Predictions of a model fitted to DFT (not calculations).

* Hf₂Sc₄TaNbSb₈ [P4/m, #83]: ML-r²SCAN permittivity at 633 nm (ε1) 5.4